Estimates, from a fitted model

For each compound: ML-estimated band gap [electron-volts]; ML-estimated atomic volume [Å³]; ML-estimated highest phonon frequency ω_max [cm⁻¹]
CsBrO2F2 is 4.95 20.5 758
K5P3O3F14 is 8.16 15.43 1056
La3InSi0.03Ge0.47S7 is 2.57 24.1 424
Li2SiGa2Se6 is 3.11 23.4 459
Al3Ge6H4C2O14 is 4.60 13.07 1874
GaBi2Se2BrCl4 is 1.86 28.2 322
In3As2.49P0.51 is 0.52 27.4 304
Dy3Nd(PbO4)3 is 2.65 13.65 669
LiMgVTe4 [Cmcm, orthorhombic] is 0.53 29.4 383
Tl2Hg2.95Mn0.05S4 is 1.98 25.3 347
Na5YO4 is 4.18 14.59 457
CdB2O4 is 5.10 9.79 1280
KAl2I7 is 4.21 42.5 376
Zn2Cd(BO2)6 is 5.64 9.00 1204
SrY1.5In0.5O4 is 4.82 14.28 637
Ag5BiS4 is 1.12 20.9 294
Si2.4Ge0.6N4 is 4.99 10.75 1031
SrHfN1.94S0.06 is 1.93 14.55 673
LaFe(BiO3)2 is 1.97 14.48 653
Al0.1B0.9As is 1.79 14.54 731
BaCuSeP is 1.44 23.5 287
LiZnB0.92Sc0.08O3 is 3.79 10.02 1243
PtSe is 0.76 20.7 275
Pb2Si3S3 is 1.17 23.2 491